Estimates, from a fitted model

# ML-estimated static dielectric constant; ML-estimated formation enthalpy per atom [eV atom⁻¹]; ML-estimated fundamental band gap [eV]; ML-estimated elastic modulus [GPa]
SrN0.5Nb1.5O6 | 17.5, -2.7, 3.42, 98
InTaTiO6 | 36.9, -2.8, 3.53, 241
La2TiSn2O9 | 25.5, -3.0, 3.61, 192
Ta12MoO33 | 47.5, -2.9, 3.83, 189
Cs6BaO4 | 12.3, -1.5, 2.03, 20.0
Nd0.66Sr0.34NiO2 | 17.4, -2.4, 1.27, 162
GaTiTaO6 (Pnma) | 36.4, -2.9, 3.45, 252
Ta2Ni2S7 | 21.7, -0.9, 0.65, 75
Ba2Ti2ZnS7 | 25.6, -1.8, 1.14, 61
ZnY2O4 | 12.1, -3.3, 4.73, 160
Ba5Nb2Sb2O15 | 24.0, -2.8, 3.70, 164
Ca3Bi2As6H6O18 | 13.5, -1.6, 3.55, 57
Ba4La3GdO10 | 27.3, -3.4, 4.74, 110
BrO4Tl | 12.0, -0.24, 4.06, 31.0
Na0.51Ag1.49MoO4 | 9.0, -1.5, 3.24, 44.2
Nd0.98Sc0.02TiTaO6 | 41.3, -3.4, 3.59, 188